Estimated by a model fitted to DFT

Q: What does ML-estimated r2SCAN+rVV10 give for a Ti3AlC(100) [Pm-3m]/RbYS2(0001) [R-3m] junction (remark: this method failed a lab check: work of separation)?
A: The interface separation energy is 0.26 J/m^2.

Q: What does ML-estimated r2SCAN+rVV10 give for a Mg(0001) [P6_3/mmc]/VIr3(100) [Pm-3m] junction?
A: The interface separation energy is 3.81 J/m^2.